Surrogate-model predictions

Y occupying one Ga site and Ge on the Ga sublattice side by side in beta-Ga2O3 [C2/m] was studied in ML-estimated HSE06, where its binding energy when E_F lies at the conduction band's bottom equals 0.05 eV. One Hf atom in place of a host Si atom as a nearest neighbour of B on the Si sublattice in low quartz (SiO2) was studied in surrogate HSE06, where its fixed-charge binding energy for B_Si(+1) + Hf_Si(0) → B_Si–Hf_Si(+1) equals 0.59 eV. Ca on Ga's site next to Te on As's site in zinc-blende GaAs was studied in ML-HSE06, where its charge-conserving binding energy for Ca_Ga(-1) + Te_As(+1) → Ca_Ga–Te_As(0) equals 0.43 eV. A complex of Ni at a Zr site and Ta at a Zr site in m-ZrO2 was studied in ML-HSE06, where its binding energy for all-neutral constituents equals 3.31 eV. A nearest-neighbor pair of titanium at an indium site and lithium substituting for gallium in InGaZnO4 [P2/m] (an ordered alloy) was studied in surrogate HSE06, where its binding energy evaluated at the conduction band's bottom equals 0.81 eV. Zinc in place of one copper atom beside substitutional niobium on the copper sublattice in cuprite Cu2O was studied in surrogate HSE06, where its charge-neutral pair binding energy equals 0.49 eV. Fe at a Hf site paired with substitutional Si on the O sublattice in Hf0.5Zr0.5O2 in hafnia's polar orthorhombic form, with Hf and Zr in alternate (001) planes was studied in surrogate HSE06, where its binding energy when E_F lies at mid-gap equals 2.79 eV. Interstitial K next to interstitial Li in rock-salt MgO was studied in ML-HSE06, where its binding energy of the 0 complex equals -0.07 eV.